ML estimates for possibly hypothetical materials (not simulated directly):

When the MgAl<sub>2</sub>O<sub>4</sub>(100) (Fd-3m)/LuNbO<sub>4</sub>(010) (C2/c) heterojunction is calculated with ML-r²SCAN+rVV10 with HSE06 band edges, the valence band offset ΔE<sub>v</sub> (positive if lower in LuNbO<sub>4</sub>) is -0.12 eV.